ML estimates for real and hypothetical materials (not first-principles results)

ML-r²SCAN run on orthorhombic TeO3 [Pbcm], neutral O-site vacancy (V_O), under oxygen-rich conditions finished: formation energy of the unrelaxed defect = 2.66 eV
ML-r²SCAN run on B2In3 [P-3m1], neutral B vacancy, B-rich finished: formation energy of the unrelaxed defect = 2.00 eV
ML-r²SCAN run on CrIrTe [Cmcm], neutral Ir vacancy, Ir-rich finished: formation energy of the unrelaxed defect = 1.66 eV
ML-r2SCAN+rVV10 run on tetragonal LiAlSnS4 [I-4], neutral Al-site vacancy (V_Al), under aluminum-rich conditions finished: formation energy of the unrelaxed defect = 7.0 eV
ML-r²SCAN run on tetragonal Mg14CaZnO16 [P4/mmm], neutral Ca-site vacancy (V_Ca), under calcium-rich conditions finished: formation energy of the unrelaxed defect = 9.7 eV
ML-r2SCAN+rVV10 run on AuAlGa4Te8 [F-43m], neutral Al vacancy, Al-rich finished: formation energy of the unrelaxed defect = 2.22 eV
ML-r2SCAN+rVV10 run on monoclinic TlTaOI2Cl2 [C2], neutral I-site vacancy (V_I), under iodine-rich conditions finished: formation energy of the unrelaxed defect = 2.29 eV
ML-r2SCAN+rVV10 run on rhombohedral Bi3LaTe6 [R-3], neutral Bi-site vacancy (V_Bi), under bismuth-rich conditions finished: formation energy of the unrelaxed defect = 3.19 eV
ML-r²SCAN run on NdRhZn5 [P4/mmm], neutral Rh vacancy, Rh-rich finished: formation energy of the unrelaxed defect = 2.37 eV
ML-r2SCAN+rVV10 run on tetragonal PbO [P4/nmm], neutral O-site vacancy (V_O), under oxygen-rich conditions finished: formation energy of the unrelaxed defect = 3.97 eV
ML-r²SCAN run on orthorhombic Y3NbO7 [Cmcm], neutral Y-site vacancy (V_Y), under yttrium-rich conditions finished: formation energy of the unrelaxed defect = 16.0 eV
ML-r²SCAN run on Cr4Ru11 [P-1], neutral Ru vacancy, Ru-rich finished: formation energy of the unrelaxed defect = 2.15 eV
ML-r²SCAN run on Ni3Te [P-31c], neutral Te vacancy, Te-rich finished: formation energy of the unrelaxed defect = 2.55 eV
ML-r²SCAN run on triclinic ScAl25Cu9Ni3Rh [P-1], neutral Sc-site vacancy (V_Sc), under scandium-rich conditions finished: formation energy of the unrelaxed defect = 3.08 eV
ML-r²SCAN run on tetragonal La4InMg3 [I4/mmm], neutral La-site vacancy (V_La), under lanthanum-rich conditions finished: formation energy of the unrelaxed defect = 2.16 eV
ML-r²SCAN run on BaSbO2F [Cmcm], neutral O vacancy, O-rich finished: formation energy of the unrelaxed defect = 4.53 eV
ML-r²SCAN run on tetragonal Y4Si2O7Se3 [I41/amd], neutral Y-site vacancy (V_Y), under yttrium-rich conditions finished: formation energy of the unrelaxed defect = 10.6 eV
ML-r2SCAN+rVV10 run on tetragonal CdS [P4/nmm], neutral Cd-site vacancy (V_Cd), under cadmium-rich conditions finished: formation energy of the unrelaxed defect = 3.91 eV
ML-r²SCAN run on MgRu2O6 [Cc], neutral O vacancy, O-rich finished: formation energy of the unrelaxed defect = 3.50 eV
ML-r²SCAN run on Mn2PtTe [I4/mmm], neutral Mn vacancy, Mn-rich finished: formation energy of the unrelaxed defect = 1.19 eV
ML-r²SCAN run on rhombohedral Sr4InGe2As3 [R-3m], neutral Sr-site vacancy (V_Sr), under strontium-rich conditions finished: formation energy of the unrelaxed defect = 4.26 eV
ML-r²SCAN run on orthorhombic BiY7O12 [I212121], neutral Bi-site vacancy (V_Bi), under bismuth-rich conditions finished: formation energy of the unrelaxed defect = 8.3 eV
ML-r2SCAN+rVV10 run on trigonal ordered MgTe0.5Se0.5 [P3m1], neutral Mg-site vacancy (V_Mg), under magnesium-rich conditions finished: formation energy of the unrelaxed defect = 4.78 eV
ML-r2SCAN+rVV10 run on Hg2GeSiAs4 [I-4], neutral Hg vacancy, Hg-rich finished: formation energy of the unrelaxed defect = 1.67 eV